# Output of a DFT surrogate for materials that may not exist (not simulated directly)

| Compound | Space group | Method | Real refractive index (589 nm) |
|---|---|---|---|
| C10H9Br4P3Pt | P2_1/m | ML-r²SCAN+rVV10 shifted to the HSE06 gap | 2.2 |